Estimates for ideal, clean interfaces

Calculations on Cu2SnTe3(101) [Imm2] grown on Cu(111) [Fm-3m] with surrogate r2SCAN+rVV10 yield a separation work of 1.52 J/m^2. Calculations on Be2C(111) [Fm-3m] grown on PtS2(0001) [P-3m1] with surrogate r2SCAN+rVV10 yield a separation work of 0.62 J/m^2. Calculations on MoSi2(001) [I4/mmm] grown on Y6WO12(11-20) [R-3] with surrogate r2SCAN+rVV10 (remark: this method failed a lab check: work of separation) yield a separation work of 1.16 J/m^2. With surrogate r2SCAN+rVV10, we obtain for Al(111) [Fm-3m] grown on HfN(100) [Fm-3m] a separation work of 1.84 J/m^2. With surrogate r2SCAN+rVV10, we obtain for Ir(110) [Fm-3m] grown on MnAs(10-10) [P63/mmc] a separation work of 3.85 J/m^2. With surrogate r2SCAN+rVV10, we obtain for Pm-3m ScPt3(111) on P4/mbm Hf3Si2(110) a separation work of 4.63 J/m^2. With surrogate r2SCAN+rVV10, we obtain for TaB2(10-11) [P6/mmm] grown on MgH2(100) [P42/mnm] (remark: this method failed a lab check: work of separation) a separation work of 1.62 J/m^2. With surrogate r2SCAN+rVV10, we obtain for Co2Al9(001) [P21/c] grown on Ba3TiS5(001) [I4/mcm] (remark: this method failed a lab check: work of separation) a separation work of 1.03 J/m^2.